Approximate values: calculated results with some random noise added.

Going by approximate dielectric-dependent hybrid + spin-orbit coupling, the Ev(β-Al1.25In0.5Ga0.25O3) - Ev(β-Ga2O3) for β-Al1.25In0.5Ga0.25O3/β-Ga2O3 on β-Ga2O3(010) (remark: this method failed a lab check: barrier for holes) should be -0.32 eV.
If you need the Ev(AlAs0.8125Sb0.1875) - Ev(Al0.3125Ga0.6875As0.8125Sb0.1875) for the AlAs1−xSbx (x = 0.1875)/Al0.3125Ga0.6875As0.8125Sb0.1875 heterojunction on a (001) InP substrate, approximate HSE06 + spin-orbit coupling gives about -0.28 eV.
If approximate HSE06 + spin-orbit coupling is used for the gallium arsenide/GaAs1−xPx (x = 0.625) heterojunction on a (001) GaAs substrate, the resulting Ev(GaAs) - Ev(GaAs0.375P0.625) is 0.05 eV.
Modelling the In0.4375Al0.3125Ga0.25P/InxAl1−xP (x = 0.6875) heterojunction on a (001) GaAs substrate with approximate HSE06 + spin-orbit coupling, one finds that the Ev(In0.4375Al0.3125Ga0.25P) - Ev(In0.6875Al0.3125P) is about -0.14 eV.
Based on approximate HSE06 + spin-orbit coupling, the Ev(Hg0.1875Cd0.8125S) - Ev(Cd0.4375Mg0.5625S0.375Se0.625) for the HgxCd1−xS (x = 0.1875)/Cd0.4375Mg0.5625S0.375Se0.625 heterojunction on a (001) InP substrate is estimated at about 0.22 eV.
Modelling the Hg0.625Cd0.1875Mg0.1875Se/zinc telluride heterojunction on a (001) ZnTe substrate with approximate HSE06 + spin-orbit coupling, one finds that the Ev(Hg0.625Cd0.1875Mg0.1875Se) - Ev(ZnTe) is -0.71 eV.
Question: For Hg0.6875Mg0.3125S/CdS0.5Se0.5 on InP(001), what is the Ev(Hg0.6875Mg0.3125S) - Ev(CdS0.5Se0.5) in approximate HSE06 + spin-orbit coupling? Answer: -0.08 eV.
Question: For Al0.125Ga0.875As0.5625Sb0.4375/In0.1875Ga0.8125As0.625Sb0.375 on InP(001), what is the Ev(Al0.125Ga0.875As0.5625Sb0.4375) - Ev(In0.1875Ga0.8125As0.625Sb0.375) in approximate HSE06 + spin-orbit coupling? Answer: 0.0 eV.
In the case of the germanium/Si1−xGex (x = 0.625) heterojunction on a (001) Si0.375Ge0.625 substrate, the Ev(Ge) - Ev(Si0.375Ge0.625) from approximate HSE06 + spin-orbit coupling is 0.3 eV.
For a system consisting of the magnesium selenide/HgxZn1−xSe (x = 0.375) heterojunction on a (001) InP substrate, the approximate HSE06 + spin-orbit coupling Ev(MgSe) - Ev(Hg0.375Zn0.625Se) is -0.97 eV.
The short answer is that the approximate dielectric-dependent hybrid + spin-orbit coupling Ev(β-Al0.75Ga1.25O3) - Ev(β-Ga2O3) for the β-(AlxGa1−x)2O3 (x = 0.375)/β-Ga2O3 heterojunction on a (001) β-Al0.5Ga1.5O3 substrate (remark: this method failed a lab check: barrier for holes) is about 0.0 eV.
For the ZnxMg1−xSe (x = 0.4375)/MgS1−xSex (x = 0.625) heterojunction on a (001) InP substrate, we find the approximate HSE06 + spin-orbit coupling Ev(Zn0.4375Mg0.5625Se) - Ev(MgS0.375Se0.625) to be 0.6 eV.
The approximate HSE06 + spin-orbit coupling functional places the Ev(Zn0.6875Mg0.3125S0.25Se0.75) - Ev(In0.375Ga0.625P) for the Zn0.6875Mg0.3125S0.25Se0.75/InxGa1−xP (x = 0.375) heterojunction on a (110) Ge substrate at about -0.81 eV.
Evaluating the Ev(Si0.75Ge0.1875Sn0.0625) - Ev(Si) for Si0.75Ge0.1875Sn0.0625/Si on Si0.75Ge0.25(001) with approximate HSE06 + spin-orbit coupling gives about 0.30 eV.
For the zinc sulfide/ZnxMg1−xS (x = 0.25) heterojunction on a (001) Zn0.6875Mg0.3125S substrate, the approximate HSE06 + spin-orbit coupling Ev(ZnS) - Ev(Zn0.25Mg0.75S) is about 1.0 eV.
Based on approximate HSE06 + spin-orbit coupling, the Ev(Al0.4375Ga0.5625N) - Ev(Al0.6875Ga0.3125N) for the AlxGa1−xN (x = 0.4375)/AlxGa1−xN (x = 0.6875) heterojunction on a (0001) GaN substrate (remark: this method failed a lab check: barrier for holes) is estimated at about 0.16 eV.
